Task: estimate the ML-r²SCAN+rVV10 result for C20H12B2Br2 [P21/c].
Answer: mh* 5 m_0

Task: estimate the ML-r²SCAN result for LiNaO2 [Pnnm].
Answer: mh* 4 m_0

Q: What does ML-r²SCAN+rVV10 give for BaAg2Rb2Cl6 [C2/m]?
A: The mh* is 3.1 m_0.

Task: estimate the ML-r²SCAN+rVV10 result for PbRb2Ge [C2].
Answer: mh* 1.3 m_0

Task: estimate the ML-r²SCAN+rVV10 result for MnTi3Sb4Cl4O12 [P-1].
Answer: mh* 13 m_0

Q: What does ML-r²SCAN+U give for Ni4Ga2Mn6Ba2O21 [Cmm2]?
A: The mh* is 7 m_0.

Q: What does ML-r²SCAN give for ThCu2Ba2S5 [C2/m]?
A: The mh* is 1.3 m_0.

Task: estimate the ML-r²SCAN+U result for MgMn3V5P3PbO23 [P1].
Answer: mh* 14 m_0

Q: What does ML-r²SCAN+rVV10 give for Cs2N2Te [C2/c]?
A: The mh* is 3.1 m_0.

Q: What does ML-r²SCAN+rVV10 give for ZrF4 [Pca21]?
A: The mh* is 8 m_0.

Q: What does ML-r²SCAN+rVV10 give for Cs6GaSb3 [P21/m]?
A: The mh* is 1.8 m_0.

Task: estimate the ML-r²SCAN+U result for LaTeO4Cl [P-1].
Answer: mh* 3.2 m_0

Q: What does ML-r²SCAN+U give for UTl3F7 [Cm]?
A: The mh* is 23 m_0.

Task: estimate the ML-r²SCAN+U result for Au2MnF8 [P-1].
Answer: mh* 7 m_0

Task: estimate the ML-r²SCAN+rVV10 result for C30H34P2Sb2 [P1].
Answer: mh* 6 m_0

Task: estimate the ML-r²SCAN+U+rVV10 result for GeN4H4O4·4H2O [P-1].
Answer: mh* 14 m_0

Q: What does ML-r²SCAN+rVV10 give for YSrNaCl6 [P-31c]?
A: The mh* is 4 m_0.

Task: estimate the ML-r²SCAN result for H3Np2HfN6 [P-1].
Answer: mh* 5 m_0

Q: What does ML-r²SCAN+U give for Ti2MnK3O9 [P-3m1]?
A: The mh* is 2.2 m_0.

Task: estimate the ML-r²SCAN result for Hg3Al16CaSr4O32 [P-1].
Answer: mh* 7 m_0

Task: estimate the ML-r²SCAN result for KBiOsO6 [P63/mcm].
Answer: mh* 6 m_0

Task: estimate the ML-r²SCAN+rVV10 result for Ca3BaCl8 [I4/mmm].
Answer: mh* 1.8 m_0

Task: estimate the ML-r²SCAN result for PuBaK2F8 [I-4m2].
Answer: mh* 40 m_0

Q: What does ML-r²SCAN+U give for Na2LiNbF6 [P21/c]?
A: The mh* is 18 m_0.

Q: What does ML-r²SCAN give for MgCa2Na6O6 [P21/c]?
A: The mh* is 7 m_0.

Q: What does ML-r²SCAN+rVV10 give for ScAgSe2 [R3m]?
A: The mh* is 0.5 m_0.

Task: estimate the ML-r²SCAN result for NbO2F [R-3m].
Answer: mh* 2.3 m_0

Task: estimate the ML-r²SCAN+rVV10 result for C13H12N2O3 [P-1].
Answer: mh* 9 m_0

Q: What does ML-r²SCAN+rVV10 give for C4H6Ag2F6O7S2 [P-1]?
A: The mh* is 9 m_0.

Q: What does ML-r²SCAN give for YLaSr2B2O8 [P21/m]?
A: The mh* is 3.0 m_0.

Task: estimate the ML-r²SCAN+rVV10 result for Sn5Ag3Fe2F30 [P21].
Answer: mh* 13 m_0

Task: estimate the ML-r²SCAN+rVV10 result for Zn6Rb2O7 [Pnnm].
Answer: mh* 2.4 m_0